Machine-learning estimates for real and hypothetical materials

Compound  Space group  Functional  Remark  Result
amorphous Si20In7Te73  -  ML-r²SCAN+rVV10  a learned potential made the glass  volumetric mass density 4.90 g/cm^3
TcSrN$_{3}$  C2/c, #15  ML-DFT-r2SCAN  -  E$_{form}$ -0.57 eV/atom
CsMnMo2O8  P-1  ML-DFT-HSE06  -  estimated band gap E$_{g}$ 3.22 eV
CuAu(101) on BaWO4(001) (scheelite structure)  -  ML-r²SCAN+rVV10 with HSE06 band edges  -  E$_{c}$ − E$_{F}$ at the interface 2.45 eV